# Predictions of a model fitted to DFT for known or invented materials (not simulated directly)

Task: estimate the ML-r2SCAN+rVV10 result for a cubic Fe(100)/wurtzite-derived Mg₂PN₃(100) stack (remark: this method failed a lab check).
Answer: interface separation energy 1.72 J m-2

Task: estimate the ML-r2SCAN+rVV10 result for Fm-3m AgCl(100) on F-43m ZnTe(110) (remark: this method failed a lab check).
Answer: interface separation energy 0.48 J m-2